Estimated by a model fitted to DFT

Formula	Symmetry	Case	Method	Result
bixbyite In2O3	Ia-3	nearest-neighbor pair of Hf at an In site and Ga at an O site	surrogate HSE06	charge-conserving binding energy for Ga_O(+5) + Hf_In(+1) → Ga_O–Hf_In(+6) -1.52 eV
m-ZrO2	-	interstitial vanadium paired with a Mg-for-Zr substitution	estimated HSE06	binding energy of the complex for Fermi level at the conduction band minimum (positive means attraction) 0.11 eV